A fitted model's guesses for possibly hypothetical materials (not first-principles results)

* MnPtBr6 (No. 15): ML-DD-r2SCANH with spin-orbit coupling E_g^dir − E_g (DD-r2SCANH) 0.027 eV
* Na2ZnHfSe4 (No. 8): ML-DD-r2SCANH with spin-orbit coupling E_g^dir − E_g (DD-r2SCANH) 0.015 eV
* N2W2O11 (No. 166): ML-DD-r2SCANH with spin-orbit coupling E_g^dir − E_g (DD-r2SCANH) 0.008 eV
* Ag2HgCl4 (Fd-3m): ML-DD-r2SCANH with spin-orbit coupling E_g^dir − E_g (DD-r2SCANH) 0.000 eV
* Sr3HgO4 (No. 221): ML-DD-r2SCANH with spin-orbit coupling E_g^dir − E_g (DD-r2SCANH) 0.476 eV
* Zn4Ga3AuO9 (No. 14): ML-DD-r2SCANH with spin-orbit coupling E_g^dir − E_g (DD-r2SCANH) 0.180 eV
* La6Te3AsPS3 (No. 12): ML-DD-r2SCANH with spin-orbit coupling E_g^dir − E_g (DD-r2SCANH) 0.038 eV
* Na2SnCl4 (No. 227): ML-DD-r2SCANH with spin-orbit coupling E_g^dir − E_g (DD-r2SCANH) 0.015 eV
* Mg4Ge2Bi2AsN (P21): ML-DD-r2SCANH with spin-orbit coupling E_g^dir − E_g (DD-r2SCANH) 0.129 eV
* GaAs2 (Pnnm): ML-DD-r2SCANH with spin-orbit coupling E_g^dir − E_g (DD-r2SCANH) 0.076 eV
* Ag4MgP12 (No. 14): ML-DD-r2SCANH with spin-orbit coupling E_g^dir − E_g (DD-r2SCANH) 0.159 eV
* monoclinic barium disilicate: ML-DD-r2SCANH E_g^dir − E_g (DD-r2SCANH) 0.011 eV
* LiInTeSe (No. 17): ML-DD-r2SCANH with spin-orbit coupling E_g^dir − E_g (DD-r2SCANH) 0.000 eV
* ZnAl2GeAs4 (No. 121): ML-DD-r2SCANH with spin-orbit coupling E_g^dir − E_g (DD-r2SCANH) 0.137 eV
* La2PdTe3 (No. 62): ML-DD-r2SCANH E_g^dir − E_g (DD-r2SCANH) 0.023 eV
* Na3Cd2SbO6 (No. 1): ML-DD-r2SCANH with spin-orbit coupling E_g^dir − E_g (DD-r2SCANH) 0.180 eV